Approximate values from a learned model for known or invented materials (not first-principles results):

Task: estimate the ML-r2SCAN+rVV10 with HSE06 band edges result for V(110)/Ga$_2$O$_3$(010) (β-gallia structure).
Answer: electron Schottky barrier 0.40 eV